ML estimates (not first-principles results).

- Al₀.₇₅Ga₀.₂₅As₀.₃₁₂₅P₀.₆₈₇₅/In₀.₀₆₂₅Al₀.₁₈₇₅Ga₀.₇₅As₀.₇₅Sb₀.₂₅ heterojunction on In₀.₀₄₅Ga₀.₉₅₅As(001): ML-HSE06+SOC (remark: this method failed a lab check) hole barrier from the first layer into the second -0.93 eV
- Si0.78125Ge0.15625Sn0.0625/Zn0.0625Mg0.9375S on Ge(110): ML-HSE06+SOC (remark: this method failed a lab check) electron barrier from the first layer into the second 0.62 eV
- amorphous B48Y35Si17 oxynitride with 22% N: ML-r²SCAN+rVV10 (remark: a learned potential made the glass) Young's modulus 90 GPa
- Zr6Zn2Fe3Cu [P-4m2]: ML-r2SCAN resistivity at 300 K 56 μΩ cm
- a-BiMgTaOx (Bi:Mg:Ta = 59:31:10): ML-r²SCAN+rVV10 (remark: a learned potential made the glass) Young's modulus 61 GPa
- amorphous Pt53La47 oxide: ML-r²SCAN+rVV10 (remark: a learned potential made the glass) Young's modulus 70 GPa
- cubic LiI(110)/cubic MgTe₂(100) interface: ML-r²SCAN+rVV10 with HSE06 band edges valence offset (film less substrate) -1.20 eV
- a-Si-Y-Ti-O-N (cation ratio Si:Y:Ti = 56:25:19, N/(N+O) = 0.19): an ML model of a learned potential density 3.48 g/cm³